Machine-learning estimates, not calculations

With estimated HSE06, we obtain for B at a site normally held by Al next to the As-on-Al substitution in wurtzite AlN a binding energy (positive if they attract) (As_Al(-2) + B_Al(0) → As_Al–B_Al(-2)) of 0.77 eV.

With surrogate HSE06, we obtain for Nb on the Ga site paired with a vacancy on the Ga site in wurtzite GaN a binding energy (positive if they attract) (Fermi level at the valence band's top) of 0.16 eV.

Calculations on a nearest-neighbor pair of substitutional Sn on the Mo sublattice and Ge at a Mo site in bulk 2H-MoS2 with surrogate HSE06 yield a stabilization energy of the pair in Ge_Mo(-1) + Sn_Mo(-2) → Ge_Mo–Sn_Mo(-3) of -0.55 eV.

Calculations on fluorine substituting for oxygen next to nickel at a hafnium site in polar orthorhombic HfO2 with ML-predicted HSE06 yield a binding energy of the -1 complex of 0.88 eV.

With ML-estimated HSE06, we obtain for Mn at a Si site paired with interstitial F in zinc-blende SiGe (space group F-43m) (an ordered alloy) a binding energy (attraction positive) for Mn_Si(0) + F_i(+1) → Mn_Si–F_i(+1) of 0.48 eV.

Calculations on the Sn_Cu-H_i pair in Cu2O (space group Pn-3m) with ML-estimated HSE06 yield a binding energy (attraction positive) for Sn_Cu(+1) + H_i(0) → Sn_Cu–H_i(+1) of 0.23 eV.

With ML-predicted HSE06, we obtain for the nearest-neighbour pair of Sn on the Si sublattice and the Si-on-N substitution in β-Si3N4 a complex binding energy with E_F at the conduction band's bottom of 0.51 eV.

With estimated HSE06, we obtain for one Si atom in place of a host Sn atom as a nearest neighbour of N at a site normally held by O in litharge-type SnO a binding energy of the pair in charge state +1 of 0.49 eV.

Calculations on interstitial N beside Na in place of one Ga atom in cubic GaAs with ML-HSE06 yield a complex binding energy, Na_Ga(-2) + N_i(+1) → Na_Ga–N_i(-1) of 1.22 eV.

Calculations on one Ta atom in place of a host Zn atom with a single Si atom replacing Zn as its nearest neighbour in wurtzite ZnO with ML-HSE06 yield an equilibrium binding energy at the valence band's top of -2.21 eV.

With ML-estimated HSE06, we obtain for a nearest-neighbor pair of Cd substituting for Zr and Cd substituting for Zr in baddeleyite (ZrO2) a binding energy (positive if they attract) (Cd_Zr(0) + Cd_Zr(0) → Cd_Zr–Cd_Zr(0)) of 0.91 eV.

Calculations on S at a site normally held by P adjacent to Te at a site normally held by P in zinc-blende InP with ML-predicted HSE06 yield a binding energy for E_F pinned at the valence band's top of -0.29 eV.